Within ML-r²SCAN+rVV10, Ba4Ti3NbAgO13 [Fmm2] is found to have a hole eff. mass of 2.74 m₀.

orthorhombic MnV2AsO9 [No. 20] was studied in ML-PBEsol+U (remark: without LO-TO splitting), where its highest phonon wavenumber at q = 0 (without LO–TO splitting) equals 1026 cm^-1.

Within ML-r²SCAN+rVV10, monoclinic BaCa2Al2Sb4 [No. 12] is found to have a formation energy of -0.84 eV/atom.

Within ML-r2SCAN, an amorphous SiO2/HfO2 stack with an oxide layer whose cations are 75% calcium and 25% gallium (remark: a learned potential made the glass; this method failed a lab check; the HfO2 is largely crystalline) is found to have a threshold voltage shift of -0.661 V.

A neutral Se monovacancy in monoclinic Li4Zn2SnPbSe8 [No. 8] (selenium chemical potential at its upper limit) was studied in ML-r2SCAN, where its E_f equals 0.94 eV.

triclinic TiInCo2O6 [No. 2] was studied in ML-r²SCAN+rVV10, where its bulk modulus equals 188 GPa.

Within ML-r²SCAN+rVV10 with HSE06 band edges, a Cd-on-S antisite defect in monoclinic Ag2CdSiSeS3 [No. 8] (growth conditions giving the lowest defect formation energy) (remark: further charges may be stable) is found to have a defect formation energy with EF halfway between the VBM and CBM of 2.48 eV.

Within ML-r²SCAN+rVV10, monoclinic Bi3Sb2O2(20-1) surface [No. 12] is found to have a workfunction of 3.98 eV.

Within ML-HSE06, tetragonal MgAu2SnN4(001) surface [No. 121] (from the bulk band edges) is found to have a VBM depth below vacuum of 5.86 eV.

Within ML-r²SCAN+rVV10, hexagonal LuPt2Au3(11-21) surface [No. 191] is found to have a workfunction of 4.87 eV.

ZnP2 (001) with a Mo3Ga (110) overlayer was studied in ML-r²SCAN+rVV10 with HSE06 band edges (remark: this method failed a lab check), where its n-type Schottky barrier height equals 0.89 eV.

tetragonal AlPO2S2 [No. 84] was studied in ML-r²SCAN+rVV10, where its shear elastic modulus equals 11.5 GPa.

HfAg2Si2 [I4/mmm] was studied in ML-r2SCAN, where its room-temperature resistivity equals 20.8 μΩ·cm.

Within ML-r²SCAN+rVV10, TiB2 (10-11)/AlP (110) (remark: this method failed a lab check) is found to have a work per unit area to separate the interface into two free surfaces of 1.88 J/m2.

Within ML-r²SCAN with hybrid band edges, an amorphous Si0.9Sm0.1O1.95/GaN gate stack (remark: a learned potential made the glass; this method failed a lab check; 4f levels left out) is found to have an electron barrier height of 3.76 eV.

Within ML-r²SCAN+rVV10 with HSE06 band edges, the Ba2HfS4 (001)/PtS (110) heterojunction, fit 3 is found to have a valence band discontinuity ΔEv (positive if higher in the film) of -0.96 eV.

Within ML-r²SCAN+rVV10, Pm-3m YPt3(100) on Fd-3m LaPt2(111), fit 2 (remark: this method failed a lab check) is found to have a work per unit area to separate the interface into two free surfaces of 4.19 J/m2.

Within an ML model of a dielectric-dependent hybrid + SOC, the β-(Al0.625Ga0.375)2O3/β-Al0.75In0.25GaO3 interface, coherently strained to (−201)-oriented β-Al0.5Ga1.5O3 (remark: this method failed a lab check) is found to have a valence band discontinuity ΔEv (positive if higher in the first layer) of -0.38 eV.

Within ML-r²SCAN+rVV10, tetragonal C24H20N4 [No. 121] is found to have a hole eff. mass of 4.7 m₀.

Within ML-r²SCAN+rVV10 with HSE06 band edges, the Sr3P2O8 (0001)/PtGeSe (010) heterojunction is found to have a valence band discontinuity ΔEv (positive if higher in the film) of -0.33 eV.

monoclinic CaZn2Se3 [No. 9] was studied in ML-TASK, where its estimated band gap equals 3.39 eV.

tetragonal NaRu2S2(001) surface [No. 139] was studied in ML-r2SCAN, where its workfunction equals 2.23 eV.

Within ML-r²SCAN+rVV10, the (10-1) surface of Hg2MoO4 [C2/c] is found to have a VBM depth below vacuum of 7.08 eV.

Within ML-HSE06, rhombohedral TlOsF6 [No. 166] is found to have an estimated band gap of 3.40 eV.

Within ML-r2SCAN, triclinic Zn6Sn5Sb12 [No. 1] is found to have a high-frequency dielectric constant of 17.3.

Within ML-PBEsol, cubic ZrRh3(100) surface [No. 221] is found to have a workfunction of 4.56 eV.

rhombohedral Bi2MgTiO6 (bismuth magnesium titanate) [No. 146] was studied in ML-HSE06, where its estimated band gap equals 4.01 eV.

cubic CaTeF6(100) surface [No. 225] (from the bulk band edges) was studied in ML-r²SCAN+U, where its VBM depth below vacuum equals 7.77 eV.

amorphous W67Ti20Hf13 was studied in ML-r2SCAN (remark: a learned potential made the glass), where its energy of formation ΔEf equals 0.29 eV/atom.

Within ML-r2SCAN, orthorhombic K3Ta2TcO8F(010) surface [No. 63] is found to have a VBM depth below vacuum of 2.57 eV.

Within ML-HSE06 + SOC, the CdSSe (56.25% Se)/InAsP (31.25% P) interface, coherently strained to (001)-oriented In0.125Al0.875As (remark: this method failed a lab check) is found to have a conduction band discontinuity ΔEc (positive if higher in the second layer) of 0.07 eV.

Within ML-r²SCAN+rVV10, Fr2BiZnCl6 [Cc] is found to have a hole eff. mass of 1.26 m₀.